| Compound | Space group | System | Method | Remark | Result |
|---|---|---|---|---|---|
| Au2Mn | I4/mmm | - | ML-r²SCAN | - | elastic constant (C33) 183 GPa |
| zinc sulfide | F-43m | zinc-site lithium | ML-HSE06 | further charges may be stable | transition level below conduction band (0/-1) 3.17 eV |